In0.25Al0.75As0.5P0.5/Ge on GaAs(110) by ML-HSE06+SOC (remark: this method failed a lab check) -> CBO (Ge − In₀.₂₅Al₀.₇₅As₀.₅P₀.₅) -0.05 eV